Properties predicted by machine learning for real and hypothetical materials (not first-principles results)

ML-r²SCAN run on Cu2Pd5Se3O [P-4m2, #115] finished: resistivity times mean free path along worst axis = 39 ×10⁻¹⁶ Ω m²
ML-r²SCAN run on Hf2Co5B4 [Fmmm, #69] finished: resistivity times mean free path along worst axis = 23 ×10⁻¹⁶ Ω m²
ML-r²SCAN run on Hf5In4Sn [P4/mmm, #123] finished: resistivity times mean free path along worst axis = 32 ×10⁻¹⁶ Ω m²
ML-r2SCAN+rVV10 run on Ba5Bi2Sb [Pbam, #55] finished: resistivity times mean free path along worst axis = 725 ×10⁻¹⁶ Ω m²
ML-r²SCAN run on Rh6PdAl [C2/m] finished: resistivity times mean free path along worst axis = 13 ×10⁻¹⁶ Ω m²
ML-r²SCAN run on ordered AuIn0.5Ga0.5 [Pmmn, #59] finished: resistivity times mean free path along worst axis = 15 ×10⁻¹⁶ Ω m²
ML-r²SCAN run on La3Ag2H3 [Cmcm, #63] finished: resistivity times mean free path along worst axis = 36 ×10⁻¹⁶ Ω m²
ML-r²SCAN run on Mo2Ni3Cu2 [Cmmm] finished: resistivity times mean free path along worst axis = 18 ×10⁻¹⁶ Ω m²
ML-r²SCAN run on YNiIn4 [Cmcm] finished: resistivity times mean free path along worst axis = 32 ×10⁻¹⁶ Ω m²
ML-r²SCAN run on LaCo4Si4Ge2 [I-42m, #121] finished: resistivity times mean free path along worst axis = 39 ×10⁻¹⁶ Ω m²
ML-r²SCAN run on CaMgRhGe2 [I-4m2, #119] finished: resistivity times mean free path along worst axis = 17 ×10⁻¹⁶ Ω m²
ML-r²SCAN run on ScY3As4 [R-3m] finished: resistivity times mean free path along worst axis = 91 ×10⁻¹⁶ Ω m²